Estimates, from a fitted model

ML-estimated transverse acoustic velocity [m/s]:
In-Mg compound In₀.₇₅Mg₀.₂₅ = 1321
zirconium tantalum boride (Zr₀.₅₆Ta₀.₄₄B) = 4270
Ba-Eu compound Ba₀.₁Eu₀.₉ = 1276
Y(CuS)3 = 2619
S₀.₉₈Zn₀.₀₂ = 1731
KYC₂O₆ (C2/c, monoclinic) = 2897
TeGaSe₃ = 1703
sodium lithium cobalt arsenide (Na₂LiCoAs₂) = 2320
rubidium lanthanum niobium oxide (RbLaNb₄O₁₂) = 3292
chromium carbide (Cr₂C) = 4311
zirconium titanium boride (Zr₀.₀₁Ti₀.₉₉B₁.₉₇) (P6/mmm, hexagonal) = 7635
FeMnP0.8Si0.2 = 3610
manganese antimonide (MnSb₂) = 2131
Ba₀.₉₂Ni₄Sb₅Sn₇ = 2390
cerium rhodium oxide (Ce₂Rh₂O₇) (Fd3̄m, cubic) = 3060
F-43m LuCo0.08TePt0.92 = 1828
Yb-Sm compound Yb₀.₇₅Sm₀.₂₅ = 1227
BaBiSeO = 1809
Ti₂InB₀.₃₆N₀.₆₄ = 3621
AlCo₂S₃N₄ = 3459
calcium scandium niobium sulfide (Ca₂ScNbS₆) (P2₁/c, monoclinic) = 3367
Hf-Zr-Cu-Bi compound Hf₀.₂₅Zr₄.₇₅Cu₀.₉₅₃Bi₃ = 2442
Ca₂.₉₉Mg₀.₀₁Fe₁.₈₉Ga₀.₁₁Si₃O₁₂ = 4792
MgSbNi = 2736
CaCo₀.₈₉₈Ni₀.₂₉₁₆Ce₀.₆₈₀₄As₂ = 2507
CeNiP = 2746
Br₄Te (P2₁/c, monoclinic) = 1144
Sr₃Al₂Ge₃O₁₂ = 4004
Si₀.₉₅Cu₂Ga₀.₀₅S₃ (Imm2, orthorhombic) = 2898
lithium molybdenum oxide (Li₂MoO₃) = 4071
TiMn3Si2C2 = 4293
potassium indium magnesium selenide (KIn₅Mg₄Se₁₂) = 1811